Machine-learning estimates, not calculations

At the ML-hybrid DFT (HSE06) level, the N-Sc pair (N_O–Sc_Hf) in polar orthorhombic HfO2 (Pca21, #29) shows an E_b (isolated defects minus complex) for N_O^1- + Sc_Hf^1- -> (N_O–Sc_Hf)^2- of -0.37 eV.